Machine-learning estimates, not calculations

baddeleyite-type hafnium dioxide, Si dopant on a Hf site complexed with a P dopant on an O site by estimated hybrid DFT (HSE06) → complex binding energy (energy cost of separating the pair) for neutral pair from neutral constituents 1.89 eV